At the ML-HSE06 level, Eu_{Sr} in O12Ru2Sr4W (R-3, #148) (remark: further charges may be stable) shows a charge-state transition level (+1/0) referenced to the VBM of 1.62 eV.

At the ML-HSE06 level, Co_{O} in BaCa2MgO8Si2 (P-3, #147) (remark: further charges may be stable) shows a charge-state transition level (+1/0) referenced to the VBM of 2.92 eV.

According to ML-r2SCAN with HSE06 band edges, Ta_{Zr} in Mg4N4Zr (P-1, #2) (remark: further charges may be stable) has a charge-state transition level (+1/0) referenced to the VBM of 2.40 eV.

According to ML-DD-RSH-CAM, H_{i} in CdGeN2 (I-42d, #122) (remark: further charges may be stable) has a charge-state transition level (+1/0) referenced to the VBM of 2.26 eV.